# Learned estimates of DFT results for known or invented materials

We ran ML-r2SCAN+rVV10 on S19Ga10Se71 glass (remark: a learned potential made the glass) and found that its Young modulus is 14.2 GPa. We ran ML-r2SCAN+rVV10 on 89SiO2–11WO3 glass (mol%) (remark: a learned potential made the glass) and found that its Young modulus is 60 GPa.